formula  space group  case  theory  remark  result
YPd₂Si₂ (001) surface  I4/mmm, no. 139  -  ML-r2SCAN+rVV10  -  surface energy σ 1.98 J m-2
C₉H₆F₃N  P4bm, no. 100  -  ML-hybrid DFT (HSE06)  -  estimated band gap E_g 4.62 eV
BaLaScZrO₆  P2₁, no. 4  -  ML-DFT (r2SCAN)  -  static ε_r 35.9
Ni₂₁TcO₂₂  P1̄, no. 2  -  ML-r2SCAN+U  -  formation energy per atom -1.20 eV per atom
Hf(0001) in contact with NaF(110)  -  -  ML-r2SCAN+rVV10  this method failed a lab check  interfacial work of separation 0.99 J m-2
aluminium  -  platinum dissolved at low concentration  ML-DFT (r2SCAN)  -  enthalpy of solution from the pure element -2.11 eV
As₈Te₁₆Se₇₆ glass  -  -  ML-r2SCAN+rVV10  a learned potential made the glass  dens. 4.56 g/cm^3
Ti2Fe2Rh2SnN  P-4m2  -  ML-DFT (r2SCAN)  -  intraband plasma frequency 2.30 eV